Machine-learning estimates (not simulated directly).

LiI(100) on top of Tl2PtCl6(111) by ML-r2SCAN+rVV10 with HSE06 band edges → valence offset (film less substrate) 1.39 eV